These calculated values have been blurred a little, so none is exact

approximate HSE06 predicts that the Nb_Hf-H_i associate in m-HfO2 has a binding energy Eb (Nb_Hf[0] + H_i[+] → (Nb_Hf–H_i)[+], positive if bound) of 0.42 eV.